Predictions of a model fitted to DFT for possibly hypothetical materials.

With ML-r2SCAN, we obtain for HfB4 (hafnium tetraboride) (Pnnm) a mean linear thermal expansion at 300 K of 5.7 ppm/K.

With ML-r2SCAN, quasi-harmonic to first order, we obtain for Np2AsON (P3m1) a mean linear thermal expansion at 300 K by r2SCAN of 8.5 10⁻⁶/K.

With ML-r2SCAN, we obtain for Zn2AgLa (F-43m) a mean linear thermal expansion at 300 K of 21.2 ppm/K.

Calculations on PdMn3 (P1) with ML-r2SCAN, quasi-harmonic to first order yield a mean linear thermal expansion at 300 K by r2SCAN of 15.1 10⁻⁶/K.

Calculations on Ti2CN4 (P-3m1) with ML-r2SCAN yield a mean linear thermal expansion at 300 K of 8.2 ppm/K.

Calculations on AlLaBaO4 (C2/m) with ML-r2SCAN, quasi-harmonic to first order yield a mean linear thermal expansion at 300 K by r2SCAN of 10.2 10⁻⁶/K.

With ML-r2SCAN, we obtain for V2Co3Si4Ni (R-3) a mean linear thermal expansion at 300 K of 8.8 ppm/K.

With ML-r2SCAN+rVV10, quasi-harmonic to first order, we obtain for Cu3VP2 (P4/nmm) a mean linear thermal expansion at 300 K by r2SCAN of 15.0 10⁻⁶/K.

Calculations on Zr3Te2 (I4/mmm) with ML-r2SCAN+rVV10 yield a mean linear thermal expansion at 300 K of 10.3 ppm/K.

Calculations on Sn2Tb8Na3Se10 (Pmmm) with ML-r2SCAN, quasi-harmonic to first order yield a mean linear thermal expansion at 300 K by r2SCAN of 13.6 10⁻⁶/K.

With ML-r2SCAN, quasi-harmonic to first order, we obtain for NiSc4O8 (Cmmm) a mean linear thermal expansion at 300 K by r2SCAN of 6.2 10⁻⁶/K.

With ML-r2SCAN, quasi-harmonic to first order, we obtain for LaTiV2 (Fm-3m) a mean linear thermal expansion at 300 K by r2SCAN of 11.9 10⁻⁶/K.

With ML-r2SCAN, we obtain for Bi14Rh3 (P-1) a mean linear thermal expansion at 300 K of 13.1 ppm/K.

Calculations on Cr4Ti2C5 (R-3m) with ML-r2SCAN, quasi-harmonic to first order yield a mean linear thermal expansion at 300 K by r2SCAN of 6.2 10⁻⁶/K.

Calculations on GaScSb (P63/mmc) with ML-r2SCAN+rVV10 yield a mean linear thermal expansion at 300 K of 14.6 ppm/K.

Calculations on Co2CaSiC (Cmcm) with ML-r2SCAN, quasi-harmonic to first order yield a mean linear thermal expansion at 300 K by r2SCAN of 8.8 10⁻⁶/K.

With ML-r2SCAN, quasi-harmonic to first order, we obtain for Pt2Zn2Zr2Y2O11 (P42/mmc) a mean linear thermal expansion at 300 K by r2SCAN of 5.4 10⁻⁶/K.

With ML-r2SCAN, quasi-harmonic to first order, we obtain for Ni4B3PIr8 (I-4) a mean linear thermal expansion at 300 K by r2SCAN of 7.6 10⁻⁶/K.

Calculations on Ga3Ta2TiLa (P-6m2) with ML-r2SCAN, quasi-harmonic to first order yield a mean linear thermal expansion at 300 K by r2SCAN of 8.9 10⁻⁶/K.

Calculations on In12Zn7Gd2 (P-1) with ML-r2SCAN, quasi-harmonic to first order yield a mean linear thermal expansion at 300 K by r2SCAN of 19.6 10⁻⁶/K.

Calculations on RuLiO2 (P63/mmc) with ML-r2SCAN+rVV10, quasi-harmonic to first order yield a mean linear thermal expansion at 300 K by r2SCAN of 15.1 10⁻⁶/K.

Calculations on C14H14O2S2 (P-1) with ML-r2SCAN yield a mean linear thermal expansion at 300 K of 22.9 ppm/K.

Calculations on MnNiRhAl (F-43m) with ML-r2SCAN, quasi-harmonic to first order yield a mean linear thermal expansion at 300 K by r2SCAN of 9.6 10⁻⁶/K.

With ML-r2SCAN, quasi-harmonic to first order, we obtain for Ce2Mg6Ir10W3 (P4/mmm) a mean linear thermal expansion at 300 K by r2SCAN of 8.3 10⁻⁶/K.

Calculations on RuVLiSi (F-43m) with ML-r2SCAN, quasi-harmonic to first order yield a mean linear thermal expansion at 300 K by r2SCAN of 7.6 10⁻⁶/K.

With ML-r2SCAN, we obtain for Zn4Si3GeAs8 (Cmc21) a mean linear thermal expansion at 300 K of 7.0 ppm/K.

With ML-r2SCAN, we obtain for Heusler AlNbNi2 a mean linear thermal expansion at 300 K of 10.2 ppm/K.

Calculations on Al2Ti5Te3 (R-3m) with ML-r2SCAN, quasi-harmonic to first order yield a mean linear thermal expansion at 300 K by r2SCAN of 11.3 10⁻⁶/K.

Calculations on W8Sr24PN31 (Cm) with ML-r2SCAN yield a mean linear thermal expansion at 300 K of 9.0 ppm/K.

With ML-r2SCAN, quasi-harmonic to first order, we obtain for FeCuZn (P4/nmm) a mean linear thermal expansion at 300 K by r2SCAN of 16.4 10⁻⁶/K.

With ML-r2SCAN, quasi-harmonic to first order, we obtain for full-Heusler MnFe2Si a mean linear thermal expansion at 300 K by r2SCAN of 9.3 10⁻⁶/K.

Calculations on Ho2Nd4Te15 (Imma) with ML-r2SCAN+rVV10, quasi-harmonic to first order yield a mean linear thermal expansion at 300 K by r2SCAN of 14.3 10⁻⁶/K.